Estimates for ideal, clean interfaces

Pb (001)/4H-type SiC (10−10) by estimated r2SCAN+rVV10 (remark: this method failed its lab check) => work of separation W_sep 1.71 J/m^2
Pm-3m HoHg(110) on R-3m Bi2Se3(0001) by estimated r2SCAN+rVV10 (remark: this method failed a lab check: work of separation) => work of separation W_sep 1.62 J/m^2
HoMg (100)/Na2HgO2 (001) interface by estimated r2SCAN+rVV10 (remark: this method failed a lab check: work of separation) => work of separation W_sep 2.48 J/m^2
Pna21 BeSiN2(010) on Fm-3m TmN(100) by estimated r2SCAN+rVV10 => work of separation W_sep 2.82 J/m^2